Source of all values: a machine-learned model estimating the named method's output, not calculations or measurements. Some random noise has been added.

If you need the separation energy per unit area (after relaxation, impurity kept on the side that minimizes the energy) for NiAl(110) on Ta-ended Ta2B(001) with chlorine at 13.5 atoms per nm² between them (remark: not checked against measurements), estimated r2SCAN gives 0.9 J m⁻².
Within the estimated r2SCAN approximation, the relaxed separation work (lower of the values for leaving the impurity on the film or on the substrate) for Pt(001) bonded to RuO2(100) with a sheet density of 9.6e14 oxygen atoms per cm² in between (remark: not checked against measurements) takes the value 1.24 J m⁻².
For Ni on Ge's site next to interstitial Zn in diamond-cubic Ge (Fd-3m), the estimated HSE06 pair binding energy (neutral pair from neutral constituents, > 0 is attractive) is about 1.9 eV.
For the hafnium-zirconium pair (Hf$_{\mathrm{Si}}$–Zr$_{\mathrm{i}}$) in zinc blende SiGe (ordered alloy phase), estimated HSE06 gives the complex binding energy (positive means attraction) for neutral pair from neutral constituents as 1.10 eV.
Note on tin on a host lattice site in the interfacial region of ReSi/SiGe(100) (remark: an idealized interface): segregation energy (dopant energy at the best interface site minus that inside the semiconductor) with estimated r2SCAN is about 0.0 eV.
For one scandium atom in an interstitial position attached to a cluster of two Ga substituted next to a vacancy in silicon (remark: all defects neutral), estimated HSE06 gives the incremental interstitial binding energy as 1.84 eV.
What does estimated HSE06 give for the pair binding energy of a defect pair in MoSe2 monolayer with an added oxygen atom on top of the layer next to the sulfur-on-Se substitution (remark: all defects neutral)? about 0.62 eV.
